However they are worded, all statements below give machine-learned estimates of the named method's results, not calculations or measurements. Some random noise has been added.

The binding energy Eb (neutral defects, positive means attraction) for As on Zr's site next to Sr on Hf's site in HfZrO4 (Pc, an ordered alloy), according to ML-hybrid DFT (HSE06), is 5.0 eV.
The short answer is that the ML-DFT (r2SCAN) interface segregation energy for indium occupying one Ge site at the plane of contact between TiSi (FeB type) and Ge(111) (remark: an idealized interface) is about -1.0 eV.
What does ML-hybrid DFT (HSE06) give for the total complex binding energy (summed formation energies of the neutral constituents minus that of the neutral cluster) of a vacancy with one As and two Sn on neighbouring lattice sites in diamond cubic silicon (Fd3̄m)? about 3.4 eV.
Turning to the CaGe/Ge(100) heterointerface hosting phosphorus on the Ge sublattice (remark: an idealized interface), the ML-DFT (r2SCAN) dopant segregation energy (positive if the dopant prefers the semiconductor interior to every interface site) amounts to about -1.5 eV.
System: the interface between Pb(111) and NbB(010) containing carbon impurities at 1.0e15 cm⁻² (remark: this method has passed no lab check, and failed one on pairs that react); functional: ML-r2SCAN+rVV10; relaxed work of separation: about 0.76 J m-2.
